Estimated by a model fitted to DFT

formula	case	functional	result
ferroelectric orthorhombic hafnium oxide	nearest-neighbor I$_\text{O}$–K$_\text{i}$ pair	ML-estimated hybrid DFT (HSE06)	binding energy (positive if they attract) (I_O(+1) + K_i(+1) → I_O–K_i(+2)) 0.03 eV
monoclinic gallium oxide	nearest-neighbor Sr$_\text{Ga}$–Ga$_\text{i}$ pair	ML-predicted hybrid DFT (HSE06)	binding energy (positive if they attract) (between neutral defects) 4.05 eV